Surrogate-model predictions

film of orthorhombic CaTiO3 (010) on cubic KMgF3 (100) by ML-predicted r2SCAN+rVV10 → ideal work of separation (W_sep) 1.9 J/m²
film of tetragonal TiH2 (101) on orthorhombic CsO (011) by ML-predicted r2SCAN+rVV10 (remark: this method failed a lab check: work of separation) → ideal work of separation (W_sep) 0.4 J/m²
Fm-3m HfB12(100) on Pnma TiSi(110) by ML-predicted r2SCAN+rVV10 → ideal work of separation (W_sep) 3.3 J/m²
film of cubic Y2Ti2O7 (110) on cubic CuI (110) by ML-predicted r2SCAN+rVV10 → ideal work of separation (W_sep) 0.4 J/m²
film of cubic ScAl3 (111) on orthorhombic Li2PdO2 (011) by ML-predicted r2SCAN+rVV10 (remark: this method failed a lab check: work of separation) → ideal work of separation (W_sep) 1.2 J/m²
film of cubic SrTe (100) on orthorhombic Ag2BaSnSe4 (001) by ML-predicted r2SCAN+rVV10 → ideal work of separation (W_sep) 0.3 J/m²
film of fcc Pt (111) on body-centered tetragonal In (101) by ML-predicted r2SCAN+rVV10 → ideal work of separation (W_sep) 3.2 J/m²
film of rhombohedral CaSnF6 (01-12) on rhombohedral MgTiO3 (0001) by ML-predicted r2SCAN+rVV10 → ideal work of separation (W_sep) 0.6 J/m²
film of hexagonal NbSe2 (0001) on chalcopyrite CaGeN2 (110) by ML-predicted r2SCAN+rVV10 (remark: this method failed a lab check: work of separation) → ideal work of separation (W_sep) 0.5 J/m²
film of WC-type ZrTe (10-10) on cubic HoTe (100) by ML-predicted r2SCAN+rVV10 → ideal work of separation (W_sep) 0.7 J/m²
film of α-V3S (110) on NaTl-type LiGa (100) by ML-predicted r2SCAN+rVV10 → ideal work of separation (W_sep) 2.2 J/m²
film of AlB2-type YSi2 (11-20) on trigonal CaMg2Sb2 (0001) by ML-predicted r2SCAN+rVV10 (remark: this method failed a lab check: work of separation) → ideal work of separation (W_sep) 0.9 J/m²
film of orthorhombic RuAs2 (101) on trigonal HfS2 (0001) by ML-predicted r2SCAN+rVV10 → ideal work of separation (W_sep) 0.7 J/m²
film of orthorhombic CoB (110) on bcc Ta (110) by ML-predicted r2SCAN+rVV10 → ideal work of separation (W_sep) 5.6 J/m²
film of fcc Pt (111) on trigonal CaCd2Sb2 (01-11) by ML-predicted r2SCAN+rVV10 (remark: this method failed a lab check: work of separation) → ideal work of separation (W_sep) 2.4 J/m²
film of MAX-phase V2GaC (0001) on cubic AlAs (110) by ML-predicted r2SCAN+rVV10 (remark: this method failed a lab check: work of separation) → ideal work of separation (W_sep) 2.9 J/m²